Machine-learning estimates (not calculations):

With ML-r²SCAN with HSE06's shift, we obtain for amorphous Ge20Si21Se59 (remark: a learned potential made the glass; this method failed a lab check) a predicted E_g (Tauc) of 1.69 eV.
With ML-HSE06, we obtain for C29H28O4 in No. 82 an electronic part of the relative permittivity (ε_el) of 2.63.
Calculations on stannic selenite (Sn(SeO3)2) in No. 14 with ML-r²SCAN yield a predicted E_gap of 4.10 eV.
With ML-HSE06, we obtain for H_i in dizinc stannate (Zn2SnO4) in No. 65 (remark: further charges may be stable) a (0/+) defect level above the top of the valence band of 2.46 eV.